Values estimated by a neural network

ML-r2SCAN+U gives Bi2MnTiO6 (P2_1) (remark: without LO-TO splitting) a highest Γ-point phonon frequency of 709 cm^-1. ML-DFT-r2SCAN gives thallium nitrite (Imm2) (remark: without LO-TO splitting) a highest Γ-point phonon frequency of 1414 cm^-1. ML-DFT-r2SCAN predicts that Mg3Al2SiSnO10 (P2_1/c) (remark: without LO-TO splitting) has a highest Γ-point phonon frequency of 1000 cm^-1. ML-r2SCANh predicts that CaGa2O3S (Imm2) (remark: without LO-TO splitting) has a highest Γ-point phonon frequency of 778 cm^-1. ML-r2SCAN+U predicts that Mg2Se3O8 (P-1) (remark: without LO-TO splitting) has a highest Γ-point phonon frequency of 902 cm^-1. ML-r2SCAN+rVV10 gives KTmS2 (P6_3/mmc) (remark: without LO-TO splitting) a highest Γ-point phonon frequency of 300 cm^-1. ML-DFT-r2SCAN gives La5Ir2O12 (C2/m) (remark: without LO-TO splitting) a highest Γ-point phonon frequency of 667 cm^-1. ML-DFT-r2SCAN gives MnNi3 (Pmmn) (remark: without LO-TO splitting) a highest Γ-point phonon frequency of 285 cm^-1. ML-r2SCAN+rVV10 predicts that Rb2ThCuBiAs2Pd (I4) (remark: without LO-TO splitting) has a highest Γ-point phonon frequency of 225 cm^-1. ML-DFT-r2SCAN gives NaBaP3O9 (P-1) (remark: without LO-TO splitting) a highest Γ-point phonon frequency of 1304 cm^-1. ML-r2SCAN+U predicts that Ca2Sc2O5 (Pnma) (remark: without LO-TO splitting) has a highest Γ-point phonon frequency of 732 cm^-1. ML-r2SCAN+rVV10 predicts that ZnCd8Te2S7 (Immm) (remark: without LO-TO splitting) has a highest Γ-point phonon frequency of 276 cm^-1.